Estimated by a model fitted to DFT

[surrogate HSE06] 4H-SiC, Cl on C's site next to interstitial Li (remark: shallow levels aren't counted): transition level below conduction band (+2/+1) = 0.84 eV
[surrogate HSE06] HfZrO4 (space group Pc), vacant Zr site in the first coordination shell of interstitial Mn, an ordered alloy: pair binding energy (v_Zr(-3) + Mn_i(+3) → v_Zr–Mn_i(0)) = 5.46 eV
[ML-predicted r2SCAN] ZnTe (space group F-43m), interstitial Be atoms in charge state +2, zinc-blende: long-range migration barrier = 0.57 eV
[surrogate HSE06] rhombohedral YOF, +1 state of W(i): migration barrier = 1.8 eV
[ML-predicted HSE06] hexagonal La2O3, nearest-neighbour pair of a single C interstitial and one F atom in place of a host O atom (remark: shallow levels aren't counted): transition level above valence band (+3/+1) = 2.84 eV
[ML-HSE06] Si-I, single Cu interstitial and an interstitial Ni atom side by side (remark: shallow levels aren't counted): E(+1/0) − E_VBM = 0.97 eV
[estimated HSE06] cuprite Cu2O, Cl_O-N_O complex: binding energy (positive if they attract) (Cl_O(-1) + N_O(-1) → Cl_O–N_O(-2)) = -0.34 eV
[ML-HSE06] β-Si3N4, 1NN complex of Sn at a site normally held by Si with P occupying one Si site: binding energy, neutral complex from neutral partners = 0.45 eV
[ML-estimated HSE06] β-Ga2O3, C on O's site next to Y on Ga's site: reaction energy gain for C_O(-2) + Y_Ga(0) → C_O–Y_Ga(-2) = -0.6 eV
[estimated r2SCAN] wurtzite ZnO, mobile interstitial Re, q = +3: migration energy = 1.28 eV
[estimated HSE06] diamond, Cl on C's site next to Ge on C's site: binding energy in the neutral charge state = 0.55 eV
[estimated HSE06] quartz (SiO2) (space group P3221), As_Si-Fe_Si pair: fixed-charge binding energy for As_Si(+1) + Fe_Si(0) → As_Si–Fe_Si(+1) = 0.24 eV
[surrogate HSE06] monoclinic HfO2 (space group P21/c), Ni_i interstitial beside iron in place of one hafnium atom: binding energy of the pair in charge state -2 = 0.9 eV
[estimated HSE06] monoclinic ZrO2 (space group P21/c), Sc_Zr-Co_i complex (remark: shallow levels aren't counted): transition level above valence band (+1/0) = 2.95 eV
[surrogate HSE06] wurtzite GaN (space group P63mc), complex of interstitial Co and the P-on-N substitution at nearest-neighbour separation: equilibrium binding energy at the conduction band's bottom = 0.2 eV
[ML-estimated HSE06] In0.5Ga0.5As, with In and Ga in alternate (001) planes (the real alloy is mostly random), Ba_In-Mg_In pair (remark: shallow levels aren't counted): depth of the 0/-1 level below the CBM = 0.34 eV